# Estimates from a network trained on simulations for known or invented materials (not first-principles results)

With ML-r²SCAN, we obtain for ditantalum silicide in No. 140 a L* value of 77.0.

With ML-r²SCAN, we obtain for Ni2RuPt in P4/mmm a L* value of 90.0.

With ML-r²SCAN, we obtain for Co5Mg3Hf2P2 in No. 51 a L* value of 77.2.

With ML-r²SCAN, we obtain for In3Au2PdSn3 in No. 189 a L* value of 90.2.

Calculations on Al5NiLa3 in No. 189 with ML-r²SCAN yield a L* value of 80.5.

Calculations on AlZn2Pt3 in No. 164 with ML-r²SCAN yield a L* value of 77.4.

With ML-r²SCAN, we obtain for PdIrCaGe2 in No. 129 a L* value of 81.6.

Calculations on Ni4RhPt4 in I4/mmm with ML-r²SCAN yield a L* value of 87.2.

With ML-r²SCAN, we obtain for Ca3Ga7NiC5 in R-3m a L* value of 66.1.

Calculations on Al7AuLa2 in No. 99 with ML-r²SCAN yield a L* value of 81.8.

With ML-r²SCAN, we obtain for LaMg3Ca2 in No. 166 a L* value of 85.4.

Calculations on Ga5CuNi4 in No. 123 with ML-r²SCAN yield a L* value of 75.5.

Calculations on Ir5MgNb2 in No. 38 with ML-r²SCAN yield a L* value of 80.4.

Calculations on PtMnPa3YO in No. 189 with ML-r²SCAN yield a L* value of 81.1.

With ML-r²SCAN, we obtain for Ta9Al2Ge9C6 in P-3m1 a L* value of 76.1.

With ML-r²SCAN, we obtain for VTiN in No. 129 a L* value of 75.7.

Calculations on ZrSi2Al3 in No. 191 with ML-r²SCAN yield a L* value of 83.2.

With ML-r²SCAN, we obtain for Sr6Al5In in Immm a L* value of 82.1.

Calculations on Ga2Pt2LaSc in No. 164 with ML-r²SCAN yield a L* value of 71.7.

With ML-r²SCAN, we obtain for Ru3LaGe in No. 8 a L* value of 81.3.

With ML-r²SCAN, we obtain for IrCaSb2 in No. 129 a L* value of 78.3.

With ML-r²SCAN, we obtain for Zr3Pt2Ga in P4/mmm a L* value of 79.7.

Calculations on GaPd4Ca2As3 in No. 115 with ML-r²SCAN yield a L* value of 80.0.

Calculations on In5Cu4PAu2 in No. 160 with ML-r²SCAN yield a L* value of 85.5.